These calculated values have been blurred a little, so none is exact

We ran approximate HSE06 on a complex of a Mg_Zr substitution and a Si_Zr substitution in monoclinic ZrO2 (remark: some electrons of Mg_Zr–Si_Zr(-3) may be the host's own) and found that its -2/-3 thermodynamic level (from VBM) is 4.99 eV.
When the nearest-neighbour pair of Ti occupying one Al site and Ga occupying one Al site in alpha-Al2O3 (space group R-3c) is calculated with approximate HSE06, the ε(+1/0) − E_V is 4.01 eV.
We ran approximate HSE06 on substitutional B on the Si sublattice in alpha-quartz SiO2 (space group P3221) and found that its thermodynamic charge transition level (0/-1) from the valence band is 1.86 eV.
When platinum substituting for silicon in silicon is calculated with approximate HSE06, the +1/0 charge-state transition energy above the VBM is 0.75 eV.
When the first-neighbour pair formed by a vacancy on the Zr sublattice and one F atom in place of a host O atom in ZrSiO4 (space group I41/amd) is calculated with approximate HSE06, the -1/-3 thermodynamic level (from VBM) is 2.12 eV.
When a complex of nitrogen at an oxygen site and a magnesium vacancy in rock-salt MgO is calculated with approximate HSE06 (remark: N_O–v_Mg(+3) can rearrange into a lower defect; N_O–v_Mg can rearrange into a lower defect), the E(+3/+1) − E_VBM is 1.17 eV.
We ran approximate HSE06 on the nearest-neighbour configuration of a vacancy on the Sn sublattice and Nb substituting for Sn in rutile SnO2 (remark: Nb_Sn–v_Sn can rearrange into a lower defect) and found that its thermodynamic charge transition level (-2/-3) from the valence band is 1.57 eV.
When the V_W defect in the first coordination shell of Mo substituting for W in 2H-WS2 (space group P63/mmc) is calculated with approximate HSE06, the energy of the -1/-2 transition above the valence band top is 0.53 eV.
We ran approximate HSE06 on the O_P substitutional defect directly beside the V_P defect in zinc-blende GaP (remark: the host may rearrange around O_P–v_P(0); O_P–v_P(-1) can rearrange into a lower defect; the host may rearrange around O_P–v_P(-1); O_P–v_P can rearrange into a lower defect) and found that its 0/-1 level, VBM-referenced is 0.92 eV.
When the Ca_Hf-In_Hf pair in monoclinic HfO2 is calculated with approximate HSE06 (remark: the host may rearrange around Ca_Hf–In_Hf(-1)), the transition level above valence band (-1/-3) is 1.87 eV.
We ran approximate HSE06 on one Si atom in place of a host Ge atom and a vacancy on the Ge sublattice on neighbouring sites in germanium and found that its energy of the 0/-1 transition above the valence band top is 0.32 eV.
We ran approximate HSE06 on the first-neighbour pair formed by an empty Ge lattice site and a single H interstitial in zinc-blende SiGe (an ordered alloy) (remark: v_Ge–H_i(-2) can rearrange into a lower defect; v_Ge–H_i(-3) can rearrange into a lower defect; at or just beyond a band edge in HSE06) and found that its ε(-2/-3) above the valence band maximum is 1.34 eV.
We ran approximate HSE06 on B at a site normally held by Si next to the C-on-N substitution in β-Si3N4 and found that its transition level above valence band (-1/-2) is 3.5 eV.
When a single Mo vacancy next to a vacancy on the Mo sublattice in bulk 2H-MoS2 is calculated with approximate HSE06 (remark: v_Mo–v_Mo(-1) can rearrange into a lower defect; v_Mo–v_Mo can rearrange into a lower defect; the host may rearrange around v_Mo–v_Mo(-1)), the E(-1/-2) − E_VBM is 0.86 eV.
We ran approximate HSE06 on W substituting for In next to Ga on the Zn sublattice in crystalline InGaZnO4, with Ga and Zn ordered in rows and found that its ε(+3/+2) above the valence band maximum is 2.21 eV.
When a nearest-neighbor pair of Mg in place of one Hf atom and La replacing a Hf atom in HfZrO4 (space group Pc) (an ordered alloy) is calculated with approximate HSE06, the ε(-1/-3) − E_V is 2.03 eV.